ML-r²SCAN gives Ti55Nb21Zr11Si13 metallic glass (at.%) (remark: a learned potential made the glass) a ρ of 5.64 g/cm^3.
ML-r2SCAN+rVV10 predicts that a-(Y2O3)0.419(Al2O3)0.291(HfO2)0.291 (remark: a learned potential made the glass) has a ρ of 5.43 g/cm^3.
ML-r2SCAN+rVV10 gives amorphous Hf93Al7 oxynitride with 45% N (remark: a learned potential made the glass) a ρ of 9.74 g/cm^3.
ML-r2SCAN+rVV10 gives a-(La2O3)0.515(TiO2)0.318(ZrO2)0.121(SiO2)0.045 (remark: a learned potential made the glass) a ρ of 5.74 g/cm^3.